Estimates, from a fitted model

Columns: ML-estimated Debye temperature [kelvin]; ML-estimated incompressibility [gigapascals]; ML-estimated melting point [kelvins]; ML-estimated volume per atom V₀ [Å³]; ML-estimated enthalpy of formation from the elements [eV/atom]
Sr2YbMnO6, 419, 139, 2100, 12.84, -3.0
ScSbAu, 240, 87, 1500, 21.5, -0.76
P2Ir2La, 302, 173, 2000, 17.38, -1.1
KGa2AgSe4, 185, 29.6, 1000, 26.6, -0.80
Be1.01Se0.97S0.03 (P4/nmm, #129), 446, 86, 2100, 17.17, -1.0
CaCu1.86P1.5As0.5, 315, 81, 1400, 16.33, -0.65
SrAl0.83Ga0.17Ge, 273, 50.0, 1300, 25.2, -0.55
ErCo6Sn6, 370, 131, 1400, 16.90, -0.23
LaMnGe3, 269, 79, 1300, 19.58, -0.55
Al0.76Pt3.24, 261, 261, 1700, 14.70, -0.53
Sc2AlFe3, 432, 122, 1500, 15.17, -0.35
Zn2InAsN4, 500, 157, 1600, 12.41, -0.20
V3InN, 379, 167, 1700, 13.06, -0.60
Rh3PtH5, 340, 178, 1000, 8.17, -0.01
Nb0.11Hf0.89, 189, 103, 2100, 21.9, -0.04
Tb0.1Sc0.9Rh, 349, 145, 1900, 16.88, -1.0
BaMn2Se2O, 233, 50, 1500, 22.8, -1.7
NbPbSe2, 162, 62, 1400, 23.8, -0.8
Yb3Pd6Sb5, 190, 97, 1400, 20.3, -0.9
TiGaSe, 349, 90, 1500, 17.51, -0.9
GdRhGa5, 324, 94, 1400, 18.02, -0.61
Heusler MnSiNi2, 350, 168, 1500, 11.62, -0.44
Li2In4Te7, 166, 23.9, 940, 32.7, -0.59
Cr0.6Ru0.4, 457, 232, 1800, 12.85, 0.03
Sm3Rh, 153, 50, 1100, 27.7, -0.49
CrAgSe0.5S1.5, 204, 66, 1300, 18.70, -0.63
Pr2Zn3Cu9As7, 269, 89, 1300, 16.53, -0.43
SrCu2SnS2O2, 293, 68, 1300, 17.31, -1.4
Co1.25Ge0.6Si0.4, 435, 178, 1300, 12.18, -0.33
MgNi3, 396, 133, 1400, 12.44, -0.16
Ta2CrCl4, 211, 44.6, 1100, 21.3, -1.2
Ta2.63Au2Sn0.37, 220, 197, 1800, 17.54, -0.15